Ti3P-type Ta3Si, (101) facet | ML-PBEsol | work function Φ 4.20 eV
YP in No. 225, (311) facet | ML-r2SCAN+rVV10 | work function Φ 3.60 eV
InV4N in No. 12, (31-2) facet | ML-r2SCAN | work function Φ 4.23 eV
ZnNb in No. 198, (201) facet | ML-r2SCAN | work function Φ 4.18 eV